Machine-learning estimates, not calculations

Crystal & Theory & Remark & Result \\
\hline
tetragonal Nb$_{3}$B$_{2}$(111) deposited on monoclinic Y$_{2}$Si$_{2}$O$_{7}$(010) & estimated r2SCAN+rVV10 & this method failed a lab check: work of separation & interface separation energy 1.5 J/m² \\
Ga(010) on top of MgCO$_{3}$(10$\bar{1}$4) & estimated r2SCAN+rVV10 & this method failed a lab check: a work of adhesion's change between two substrates & work of interfacial separation per unit area 0.3 J/m² \\
Zn(0001) on MgO(001) (rock salt structure) & estimated r2SCAN+rVV10 & this method failed a lab check: a work of adhesion's change between two substrates & work of interfacial separation per unit area 0.5 J/m² \\
I4/mmm In(001) on I41/a CaMoO4(001) & estimated r2SCAN+rVV10 & this method failed a lab check: work of separation & interface separation energy 0.4 J/m² \\
tetragonal Sn(101) deposited on CsCl-type TiTc(111) & estimated r2SCAN+rVV10 & - & interface separation energy 3.4 J/m² \\
Fm-3m InTe(100) on Pm-3m Ca3SnO(100) & estimated r2SCAN+rVV10 & this method failed a lab check: work of separation & interface separation energy 0.8 J/m² \\
Cmcm ZrSi2(021) on Cmcm HfGe2(021) & estimated r2SCAN+rVV10 & - & interface separation energy 3 J/m² \\
L12-ordered CuAu$_{3}$(100) deposited on cubic Laves phase MgCu$_{2}$(100) & estimated r2SCAN+rVV10 & - & interface separation energy 3.1 J/m² \\
cubic TaIr$_{3}$(100) deposited on tetragonal InGaAs$_{2}$(001) [zincblende (100)] & estimated r2SCAN+rVV10 & this method failed a lab check: work of separation & interface separation energy 3.2 J/m² \\
trigonal NiTe$_{2}$(0001) deposited on cubic Si(110) & estimated r2SCAN+rVV10 & this method failed a lab check: work of separation & interface separation energy 1.1 J/m² \\
hexagonal close-packed Os(0001) deposited on NaCl-type TbN(100) & estimated r2SCAN+rVV10 & this method failed a lab check: work of separation & interface separation energy 2.5 J/m² \\
bct In(110) deposited on rhombohedral Ga$_{2}$O$_{3}$(01$\bar{1}$2) & estimated r2SCAN+rVV10 & this method failed a lab check: work of separation & interface separation energy 0.9 J/m² \\